Estimates, from a fitted model

Columns: ML-estimated static relative permittivity; ML-estimated enthalpy of formation [eV/at.]; ML-estimated coefficient of thermal conductivity [W/(m K)]; ML-estimated compression modulus [GPa]; ML-estimated atomic volume [Å³]
V0.6Sn1.8Si0.2As2 = 27.2 -0.18 1.85 51 22.9
CaMn2PbS6 = 22.5 -0.96 1.10 52 21.2
Ge$_2$NiO$_7$Sr$_2$ = 9.1 -2.40 2.51 94 14.71
C$_2$FMgNa$_3$O$_6$ = 7.1 -2.25 1.66 59 11.37
Cr$_2$KNaO$_7$ = 6.7 -1.90 1.75 25.2 15.54
Ag$_2$Ni$_3$Se$_4$ = 16.4 -0.27 4.70 79 17.68
CaTi0.25Si0.75O3 = 13.1 -3.37 2.67 104 12.79
NdTiO4 = 27.6 -3.55 2.30 167 12.44
Cs$_2$Ni$_9$S$_{28}$V$_6$Zn$_3$ = 9.7 -0.81 1.80 38.6 20.3
PbTi$_{0.65}$Sn$_{0.35}$O$_3$ = 564 -2.20 1.79 95 13.14
LaHAs$_2$O$_7$·3H$_2$O = 7.5 -1.58 1.76 44.6 11.07
CaSiGeS5 = 12.3 -1.11 1.50 43.5 22.0
As$_2$Hf$_2$O$_9$ = 10.1 -2.61 7.7 113 13.60
BaGe$_3$Mn$_2$O$_{15}$Si$_3$ = 8.2 -2.60 2.54 97 13.57
Cs$_3$PS$_4$ = 7.1 -1.27 0.71 16.1 33.9
Cs$_3$O$_4$Sb = 8.2 -1.82 1.01 28.9 24.5
Cs$_2$F$_4$Pd (P4/mmm, no. 123) = 5.1 -2.43 1.14 20.5 23.6
Ba$_2$Mg$_{0.9}$Zn$_{0.1}$WO$_6$ = 18.7 -3.00 3.57 135 13.33
BaCa$_{0.9}$Cd$_{0.1}$Te$_2$O$_8$ = 10.9 -2.02 2.35 71 14.90
Tb2Co2SiO8 = 12.4 -2.79 2.88 173 11.01
Mn$_2$S$_6$ScV (R3, no. 146) = 19.0 -1.28 1.66 60 18.67
NiGeF6 (R-3) = 4.86 -2.53 4.79 33.2 11.80
Na13P4N10Br3 = 8.7 -0.93 1.93 51 15.43
FeO$_{13}$Ti$_6$ = 37.0 -3.09 3.22 194 11.00